Machine-learning estimates, not calculations

compound, method, remark, interfacial work of separation [J/m2]
P6/mmm YCu5(11-21) on Pm-3m LaZn(111), estimated r2SCAN+rVV10, -, 2.53
Bi(0001)/MoO2(100), estimated r2SCAN+rVV10, "this method has passed no lab check, and failed one on pairs that react", 0.57
AlB2-type YSi2(11-20)/orthorhombic Ti3B4(001), estimated r2SCAN+rVV10, -, 2.54
R-3m Sb(0001) on Fm-3m DyH2(110), estimated r2SCAN+rVV10, -, 0.72